A fitted model's guesses for possibly hypothetical materials (not simulated directly)

With ML-r2SCAN, we obtain for Fe4BAs2 (I4/mcm) a ħω_p of 2.62 eV.
With ML-r2SCAN, we obtain for the (311) face of Be$_4$C$_3$ (C2/m) an E$_{vac}$ − E$_F$ of 3.92 eV.
Calculations on NbRh on Ga$_2$AsP (001) with ML-r2SCAN yield a specific interfacial energy of 0.47 J m-2.
Calculations on K2NiF4-type Ba$_2$ZrS$_4$ (001)/cubic Ge (100) with ML-r2SCAN+rVV10 with HSE06 band edges yield a hole barrier from Ba$_2$ZrS$_4$ into Ge of -2.16 eV.
With ML-r2SCAN+rVV10, we obtain for the (11-20) face of ordered HgTe$_{0.8}$S$_{0.2}$ (P3m1) a surface energy of 0.23 J m-2.
With ML-r2SCAN+rVV10, we obtain for dilute-limit Y incorporation in Bi-II an enthalpy of dissolution of the solute from its elemental form of -1.32 eV.
With ML-r2SCAN with HSE06 band edges, we obtain for AuZn on ZnSe (110) (remark: this method failed a lab check) a Φ$_{Bn}$ of 1.05 eV.
Calculations on the (10-11) face of KGd$_4$H$_3$Br$_8$ (P-6m2) with ML-r2SCAN+D4 yield an ionization potential (IP) of 3.71 eV.